Approximate values from a learned model for real and hypothetical materials

When the (11-20) surface of CaZnFeN2 in P3m1 is calculated with ML-r2SCAN, the ionization potential is 3.38 eV.
When Ba3MgNb2O9(01-11) surface in P-3m1 is calculated with ML-r2SCAN+U, the ionization potential is 5.10 eV.
We ran ML-r2SCAN on AlTaO4(110) surface in Cmc2_1 and found that its ionization potential is 7.39 eV.
When Sb4TeSe4S(100) surface in Pnma is calculated with ML-r2SCAN+D4, the ionization potential is 5.33 eV.
We ran ML-r2SCAN on the (10-1) surface of Ca2GaNbO6 in P21/c and found that its ionization potential is 6.42 eV.
We ran ML-r2SCAN on SrLaCaNbO6(100) surface in P2_1 and found that its ionization potential is 5.60 eV.
When Ca2N2Te(11-23) surface in R-3m is calculated with ML-r2SCAN, the ionization potential is 3.48 eV.
We ran ML-r2SCAN+rVV10 on MgPdS3(20-1) surface in C2/m and found that its ionization potential is 6.00 eV.